compound, space group, method, result
C1 O4 Zr1, P212121, ML-DFT-r2SCAN, clamped-ion permittivity ε_∞ computed with the r2SCAN functional 3.6
Al1 Ba1 Mg1 O9 Ti2 Y1, P-1, ML-r2SCANh, electronic dielectric constant 3.9
DyAlO3, Pnma, ML-DFT-HSE06, electronic dielectric constant 3.7
H2 I3 O9 Rb1, Cm, ML-DFT-HSE06, electronic dielectric constant 3.3
Cs4 Ni4 Se8 Te1 V1, P-421c, ML-DFT-r2SCAN, electronic dielectric constant 7.0
RbKCa2As2, P42/m, ML-r2SCAN and r2SCAN+rVV10, electronic dielectric constant 5.3
Ca7Mg5Si8O28, P1, ML-DFT-r2SCAN, electronic dielectric constant 2.8
Na3GeTe3, C2/c, ML-r2SCAN and r2SCAN+rVV10, electronic dielectric constant 6.0
F4 Hg1 K2, I4/mmm, ML-DFT-HSE06, electronic dielectric constant 2.2
SrLa2Te4, R-3m, ML-DFT-HSE06, electronic dielectric constant 6.9
MgBe35(CN2)36, I-42m, ML-DFT-r2SCAN, clamped-ion permittivity ε_∞ computed with the r2SCAN functional 3.4
Hf2 O34 Sn2 Ta4 Zr9, C2/c, ML-DFT-HSE06, electronic dielectric constant 4.7
Ca3 N6 Ti1 Zr2, C2/m, ML-DFT-r2SCAN, electronic dielectric constant 9
F2 La2 O7 P2, R-3, ML-DFT-r2SCAN, electronic dielectric constant 3.1
Cu2 F2 Na2 Nb2 O7, C2/c, ML-PBEsol+U, electronic dielectric constant 4.5
As3 Mn1 Na1 S6, P31c, ML-DFT-HSE06, electronic dielectric constant 5.6